## P38Te15Se47 glass
ML-r2SCAN+rVV10 results
remark: a learned potential made the glass
mean coordination number: 2.4

## CaZn5As4 in P-3m1, (01-13) surface
ML-r²SCAN results
energy of occupied surface states above the valence band maximum: 0.172 eV

## orthorhombic CuGaIn4Si2O14 in Pnma
ML-HSE results
n_max − n_min: 0.190

## MgAg2Al in I-42d
ML-r²SCAN results
energy of cohesion: 2.84 eV/atom